HgIn₄Cr₂Te₈ [P3̄1m, No. 162] by ML-r2SCAN+rVV10 → volume dependence of the magnetic moment, ∂ln m/∂ln V 0.24
PdCoGaRu [Pmmm, No. 47] by ML-DFT-r2SCAN → volume dependence of the magnetic moment, ∂ln m/∂ln V 0.79
InNi3Ru15 [P63/m] by ML-DFT-r2SCAN → volume dependence of the magnetic moment, ∂ln m/∂ln V 6.51
CuIn₂Ca₆ [P6̄2m, No. 189] by ML-DFT-r2SCAN → volume dependence of the magnetic moment, ∂ln m/∂ln V -0.07
Cu₂LaSr₄Ba₂ [P4/mmm, No. 123] by ML-r2SCAN+rVV10 → volume dependence of the magnetic moment, ∂ln m/∂ln V 0.25
HfPtCuSn [F-43m] by ML-DFT-r2SCAN → volume dependence of the magnetic moment, ∂ln m/∂ln V 1.08
CaCrO₅P [C2/c, No. 15] by ML-r2SCAN+U → volume dependence of the magnetic moment, ∂ln m/∂ln V 0.13
V₃Te₄ [P6₃/m, No. 176] by ML-r2SCAN+rVV10 → volume dependence of the magnetic moment, ∂ln m/∂ln V 0.62
Re₂VTi [Fm3̄m, No. 225] by ML-DFT-r2SCAN → volume dependence of the magnetic moment, ∂ln m/∂ln V 9.00
MgMnZr2O5N [P31m] by ML-r2SCAN+U → volume dependence of the magnetic moment, ∂ln m/∂ln V 0.23
ZnMnN₅P [C2/c, No. 15] by ML-r2SCAN+U → volume dependence of the magnetic moment, ∂ln m/∂ln V 0.52
NiLaPO [P4/nmm, No. 129] by ML-DFT-r2SCAN → volume dependence of the magnetic moment, ∂ln m/∂ln V 1.52
EuCo3Mn4O12 [Im-3] by ML-r2SCAN+U → volume dependence of the magnetic moment, ∂ln m/∂ln V 0.41
Sc3VB4 [Immm] by ML-DFT-r2SCAN → volume dependence of the magnetic moment, ∂ln m/∂ln V 2.82
RhCu₆LaRaCl₂O₆ [P1̄, No. 2] by ML-DFT-r2SCAN → volume dependence of the magnetic moment, ∂ln m/∂ln V 0.24
Ni₂ThAs₂ [I4/mmm, No. 139] by ML-DFT-r2SCAN → volume dependence of the magnetic moment, ∂ln m/∂ln V 1.47
AlCuBa₆ [I4/mmm, No. 139] by ML-DFT-r2SCAN → volume dependence of the magnetic moment, ∂ln m/∂ln V 0.64
Ni₃Mg₂ [P3̄m1, No. 164] by ML-r2SCAN+rVV10 → volume dependence of the magnetic moment, ∂ln m/∂ln V 2.47
V₃S₅F [P2₁, No. 4] by ML-r2SCAN+U → volume dependence of the magnetic moment, ∂ln m/∂ln V 0.40
Ni₈Zn₄TiGe₃ [Pmma, No. 51] by ML-DFT-r2SCAN → volume dependence of the magnetic moment, ∂ln m/∂ln V 3.55
Ni₄Ti₃As₄ [Pm, No. 6] by ML-DFT-r2SCAN → volume dependence of the magnetic moment, ∂ln m/∂ln V 5.71
NiCrZr [C2/m, No. 12] by ML-DFT-r2SCAN → volume dependence of the magnetic moment, ∂ln m/∂ln V 2.10
Ga₄Co [Im3̄m, No. 229] by ML-DFT-r2SCAN → volume dependence of the magnetic moment, ∂ln m/∂ln V 2.46
Ba6LaIr [C2/c] by ML-DFT-r2SCAN → volume dependence of the magnetic moment, ∂ln m/∂ln V 0.08
Cu₂Pr₂O₅ [P2₁/c, No. 14] by ML-r2SCAN+U (remark: 4f moments left out) → volume dependence of the magnetic moment, ∂ln m/∂ln V 0.24
Mn5B3 [I4/mcm] by ML-DFT-r2SCAN → volume dependence of the magnetic moment, ∂ln m/∂ln V 1.70
CrMnIrSi [F-43m] by ML-DFT-r2SCAN → volume dependence of the magnetic moment, ∂ln m/∂ln V 1.28
TiMn2Fe6ReB11 [P-4m2] by ML-DFT-r2SCAN → volume dependence of the magnetic moment, ∂ln m/∂ln V 1.76
Cs6PaFe3AsO10 [Pnma] by ML-r2SCAN+U → volume dependence of the magnetic moment, ∂ln m/∂ln V 0.05
Co₆Bi₄O₁₉ [R3, No. 146] by ML-r2SCAN+U → volume dependence of the magnetic moment, ∂ln m/∂ln V 0.84
CrSrC [P4/nmm, No. 129] by ML-r2SCAN+rVV10 → volume dependence of the magnetic moment, ∂ln m/∂ln V 0.92
PtNi₄Au [Cmmm, No. 65] by ML-DFT-r2SCAN → volume dependence of the magnetic moment, ∂ln m/∂ln V 0.98